Surrogate-model predictions

ML-predicted HSE06 predicts that Mg on B's site next to P on B's site in zinc-blende BN has an energy released by the reaction Mg_B(-1) + P_B(+2) → Mg_B–P_B(+1) of 1.62 eV.
ML-HSE06 predicts that the F_i-F_i pair in zinc-blende InP has a binding energy (positive if they attract) (F_i(+1) + F_i(+1) → F_i–F_i(+2)) of 0.47 eV.
ML-r2SCAN predicts that the -1 state of vacancy-assisted Nb on Si sites (with V_Si) in SiC in P63mc (4H) has a migration barrier of 4.27 eV.
ML-estimated HSE06 predicts that Ag on Zr's site next to interstitial H in monoclinic ZrO2 has a binding energy (positive if they attract) (Ag_Zr(-1) + H_i(+1) → Ag_Zr–H_i(0)) of 0.84 eV.
estimated HSE06 gives a single Li interstitial with Co at an interstitial site as its nearest neighbour in wurtzite ZnO in P63mc (remark: shallow levels aren't counted) a (+3/+2) level measured from the valence band maximum of 0.8 eV.
ML-estimated HSE06 gives a single Mg atom replacing Al adjacent to one Sr atom in place of a host Al atom in θ-Al2O3 (remark: shallow levels aren't counted) a ε(+2/+1) above the valence band maximum of 0.17 eV.
estimated r2SCAN predicts that the +1 state of vacancy-mediated P_Ga (V_Ga partner) in zinc-blende GaSb has an activation energy for migration of 1.98 eV.
estimated HSE06 gives Re on interstitial sites in charge state +1 in WSe2 in P63/mmc (bulk 2H) a migration barrier of 1.31 eV.
estimated HSE06 gives a single Ag atom replacing Cd and N at an interstitial site on neighbouring sites in zinc-blende CdTe (remark: shallow levels aren't counted) a transition level for 0/-1 relative to the VBM of 0.82 eV.
ML-estimated HSE06 gives the S_C-Cl_i pair in C in Fd-3m a binding energy (positive if they attract) (S_C(+1) + Cl_i(0) → S_C–Cl_i(+1)) of 1.95 eV.
ML-predicted HSE06 predicts that the Ta_Hf-Na_i complex in HfO2 in Pca21 has a binding energy (Fermi level at the host's own trapped hole's level) of 0 eV.
ML-HSE06 gives a nearest-neighbor pair of a Li atom at an interstitial site and Mn in place of one Al atom in 2H-AlN (remark: shallow levels aren't counted) a E_C − ε(+3/+2) of 5.6 eV.
surrogate HSE06 predicts that substitutional C on the Ga sublattice paired with a P atom occupying a Ga site in β-Ga2O3 has a charge-conserving binding energy for C_Ga(+1) + P_Ga(+2) → C_Ga–P_Ga(+3) of 0.27 eV.
surrogate HSE06 gives a Ni atom occupying an In site paired with interstitial Cr in bixbyite In2O3 (remark: shallow levels aren't counted) a ε(+2/+1) above the valence band maximum of 1.79 eV.
ML-predicted HSE06 predicts that substitutional Nb on the Ge site immediately neighbouring the Te_Ge substitutional defect in diamond-cubic Ge in Fd-3m has a Fermi-level-dependent binding energy at mid-gap of 0.54 eV.
estimated HSE06 predicts that Br_int [+3] in La2O3 (hexagonal) has an energy barrier for diffusion (excluding formation) of 1.68 eV.
estimated HSE06 predicts that Cu on Sn's site next to interstitial Na in tetragonal rutile SnO2 has a binding energy (positive if they attract) (Fermi level at the conduction band's bottom) of 2.04 eV.
estimated HSE06 gives a Co atom at an interstitial site next to a Si atom at an interstitial site in silicon (remark: shallow levels aren't counted) a E(0/-1) − E_VBM of 0.95 eV.
ML-predicted HSE06 predicts that the nearest-neighbour pair of interstitial Cl and the F_O substitutional defect in rutile TiO2 has an energy lowering upon pairing, F_O(+1) + Cl_i(0) → F_O–Cl_i(+1) of 0.1 eV.
estimated HSE06 predicts that Fe at a site normally held by Mg and a single F atom replacing O on neighbouring sites in MgO in Fm-3m has a binding energy (positive if they attract) (between neutral defects) of 1.39 eV.
surrogate HSE06 predicts that a Cu_i interstitial next to interstitial oxygen in wurtzite GaN has a binding energy associated with Cu_i(+2) + O_i(0) → Cu_i–O_i(+2) of 0.57 eV.
ML-HSE06 gives substitutional N on the O sublattice next to a V_Si vacancy in α-quartz SiO2 a binding energy (positive if they attract) (N_O(-1) + v_Si(-4) → N_O–v_Si(-5)) of -2.43 eV.
ML-predicted r2SCAN predicts that the 0 state of Ni in interstitial configuration in SiGe (ordered zinc-blende) has a migration barrier of 0.46 eV.
ML-HSE06 gives F on As's site next to interstitial K in zinc-blende GaAs in F-43m a binding energy of the neutral pair of 0.78 eV.